Surrogate-model predictions for known or invented materials (not first-principles results).

largely disordered PtY gate electrode on amorphous HfO$_2$, with 2 interfacial O atoms per nm² by ML-r2SCAN meta-GGA (remark: a learned potential made the glass; this method failed a lab check) -> effective work function 3.51 eV
largely disordered LaBa gate electrode on amorphous HfO$_2$, with 7 interfacial O atoms per nm² by ML-r2SCAN meta-GGA (remark: a learned potential made the glass; this method failed a lab check) -> effective work function 3.27 eV
NiV gate electrode on amorphous SiO$_2$ by ML-r2SCAN meta-GGA (remark: a learned potential made the glass; this method failed a lab check) -> effective work function 4.25 eV
crystalline NbN gate electrode on amorphous SiO$_2$ by ML-r2SCAN meta-GGA (remark: a learned potential made the glass; this method failed a lab check) -> effective work function 3.53 eV
largely disordered Mo3Cu on amorphous HfSiO4 with 7 O/nm² between them by ML-r2SCAN meta-GGA (remark: a learned potential made the glass; this method failed a lab check) -> effective work function 4.91 eV
AuZr gate electrode on amorphous HfO$_2$ by ML-r2SCAN meta-GGA (remark: a learned potential made the glass; this method failed a lab check) -> effective work function 3.57 eV
crystalline MoIr gate electrode on amorphous ZrO$_2$, with 7 interfacial O atoms per nm² by ML-r2SCAN meta-GGA (remark: a learned potential made the glass; this method failed a lab check) -> effective work function 5.13 eV
AlFe gate electrode on amorphous HfSiO$_4$, with 4.5 interfacial O atoms per nm² by ML-r2SCAN meta-GGA (remark: a learned potential made the glass; this method failed a lab check) -> effective work function 4.18 eV